Machine-learning estimates for materials that may not exist:

Ba2InPoO6 (space group Fm-3m, No. 225) | ML-HSE06 | estimated band gap 0.00 eV
LiMg(HSeO4)(SeO4)·2H2O (space group P1, No. 1) | ML-HSE06 | estimated band gap 6.05 eV
Mg6MnO7 (space group R-3, No. 148) | ML-HSE06 | estimated band gap 4.42 eV
CrGeSe4 (space group C2/m, No. 12) | ML-HSE06 | estimated band gap 0.00 eV
ScTaO4 (space group P2/c) | ML-DD-RSH-CAM with spin-orbit coupling | estimated band gap 7.07 eV
ZnNaMgGeTe4 (space group I-4) | ML-HSE06 | estimated band gap 0.23 eV
Mg3Sc2GaF18 (space group C2/m, No. 12) | ML-HSE06 | estimated band gap 1.57 eV
NiC2BeO6 (space group P1, No. 1) | ML-HSE06 | estimated band gap 5.14 eV